## glassy boron hafnium oxynitride (Hf/(B+Hf) = 0.48, N/(N+O) = 0.82)
ML-r2SCAN results
remark: a learned potential made the glass
static dielectric constant ε_0: 16.2

## Ta solute in Ni at 400 K
ML-r2SCAN results
intergranular segregation free energy: -0.52 eV

## spinel HgAl₂S₄
ML-r2SCAN results
CBM effective mass: 0.218 m_e

## glassy Te₀.₅₄As₀.₂₈Se₀.₁₈
ML-r2SCAN+rVV10 results
remark: a learned potential made the glass
elastic modulus (E): 17.9 GPa

## AlPSb (Sb fraction 0.3125)/SiSn (Sn fraction 0.03125) heterostructure grown on Si(001)
ML-HSE06+SOC results
remark: this method failed a lab check
valence band offset of AlP₀.₆₈₇₅Sb₀.₃₁₂₅ with respect to Si₀.₉₆₈₇₅Sn₀.₀₃₁₂₅: 0.23 eV

## glassy Se-Ge-Ga-Sb (24 at.% Ge, 14 at.% Ga and 11 at.% Sb, balance Se)
ML-r2SCAN with HSE06's shift results
remark: a learned potential made the glass; this method failed a lab check
predicted E_g (Tauc): 0.98 eV

## tetragonal NaSmO₂ in I4₁/amd, Na vacancy hopping, ion charge: 2, path: the easiest
ML-HSE06 on a learned potential's paths results
migration barrier: 0.71 eV

## cubic Sn₃Te₄ in Pm3̄m
ML-r2SCAN results
bulk modulus: 44.2 GPa

## Rh2HfGa in Fm-3m
ML-r2SCAN results
Drude plasma frequency: 4.50 eV

## Ba0.5Pb0.5Hf0.75Ti0.25O3/KTaO3 on BaTiO3(001)
an ML model of a dielectric-dependent hybrid+SOC results
remark: this method failed a lab check
valence band offset of Ba₀.₅Pb₀.₅Hf₀.₇₅Ti₀.₂₅O₃ with respect to KTaO₃: 0.80 eV

## Co in Im-3m, dilute Ca solute
ML-r2SCAN results
heat of solution with respect to the pure elemental solute: 2.89 eV

## glassy yttrium hafnium oxynitride (Hf/(Y+Hf) = 0.44, N/(N+O) = 0.13)
ML-r2SCAN with HSE06's shift results
remark: a learned potential made the glass; this method failed a lab check
predicted E_g (Tauc): 4.10 eV

## Co₃Ba–amorphous SiO₂ interface
ML-r2SCAN results
remark: a learned potential made the glass
unrelaxed work of adhesion: 1.76 J/m^2

## hexagonal Cs₇Sb₆PPt₃Pb in P6₃mc
ML-r2SCAN+rVV10 results
rigidity modulus: 9.5 GPa

## LiF(110) covered by Sr(001)
ML-r2SCAN+rVV10 results
remark: this method failed a lab check
separation work: 0.40 J/m^2

## orthorhombic CuMg₁₄HgO₁₆ in Pmmm
ML-r2SCAN results
E_f: -2.63 eV per atom

## Li2AcMgH3F4 in P3
ML-r2SCAN results
hole mass: 2.40 m_e

## triclinic Mg₃Al₃Zn₂Au₁₄ (100) surface in P1̄
ML-r2SCAN results
work function φ: 4.51 eV

## cubic Mg₃WN₄ (110) surface in P4̄3m
ML-r2SCAN results
IP: 4.87 eV

## hexagonal BaGeTeRh in P6̄2m
ML-r2SCAN results
predicted band-gap energy: 0.00 eV

## interface between WSi₂ and AlP(110)
ML-r2SCAN results
interfacial energy per unit area (γ_int): 2.02 J/m^2

## amorphous Fe50Si46Hf4 oxide
ML-r2SCAN+rVV10 results
remark: a learned potential made the glass
ΔE_f: -2.64 eV per atom

## ZrTc2 in P63/mmc, (10-10) surface
ML-r2SCAN results
work function φ: 3.74 eV

## monoclinic RbSrTiNbO₆ in Cm
ML-r2SCAN results
electronic contribution to the dielectric constant from r2SCAN: 4.96

## trigonal RaSr₂Te₃ (011̄3) surface in P3̄m1
ML-r2SCAN results
specific surface energy: 0.40 J/m^2

## WHf on amorphous HfO2
ML-r2SCAN results
remark: a learned potential made the glass; this method failed a lab check
eWF: 3.55 eV

## InSb covered by amorphous ZrO₂
ML-r2SCAN with hybrid band edges results
remark: a learned potential made the glass; this method failed a lab check
conduction-band offset ΔE_c (ZrO₂ minus InSb): 2.66 eV

## trigonal Na₂MgCdP₂ in P3m1
ML-r2SCAN+rVV10 results
lattice contribution to the thermal conductivity at room temperature (directional average, single isotope per element, r2SCAN + BTE): 2.08 W/m·K

## SrRu15As32 in C2/m
ML-r2SCAN results
bulk modulus: 149 GPa

## orthorhombic CaSbO(BO₃) in Pnma
ML-r2SCAN results
mean linear CTE at room temperature: 11.7 ppm/°C

## monoclinic Sc₄GeS₃ (118̄) surface in C2/m
ML-r2SCAN results
work function φ: 3.20 eV

## orthorhombic LiC(112) with a hexagonal ZnS(101̄0) [4H polytype] overlayer
ML-r2SCAN+rVV10 results
remark: this method failed a lab check
ideal work of separation (W_sep): 0.66 J/m^2